Machine-learning estimates for real and hypothetical materials (not first-principles results).

Crystal, Space group, Case, Method, Remark, Result
trigonal Co10Fe3Si10Ti2, P-3m1, -, ML-r2SCAN meta-GGA, -, orientation-averaged linear expansion coefficient α(300 K) 9 10⁻⁶/K
GaP/GaAsP (P content 75%) heterojunction (substrate: AlP(110)), -, -, ML-HSE06 + SOC, this method failed a lab check, band offset VBM(GaP) − VBM(GaAs0.25P0.75) -0.2 eV
NaCrV4O12, C2/c, -, ML-r2SCAN+U, -, bulk modulus B 64 GPa
orthorhombic KO6TaTe, Ima2, "neutral O monovacancy, O-rich", ML-r2SCAN meta-GGA, -, ΔEf 2.5 eV
orthorhombic GaHf6Mg, Amm2, -, ML-r2SCAN meta-GGA, -, estimated Eg 0.0 eV
Sr2RhF8, C2/m, (001) surface, ML-r2SCAN meta-GGA, -, specific surface energy 0.3 J/m²
"molybdenum-niobium-nitrogen glass (68 at.% Mo, 5 at.% Nb and 27 at.% N)", -, -, ML-r2SCAN meta-GGA, a learned potential made the glass, mass density ρm 9.1 g cm⁻³
tetragonal Ca2NPPt, P4/mmm, -, ML-r2SCAN meta-GGA, -, estimated Eg 0.0 eV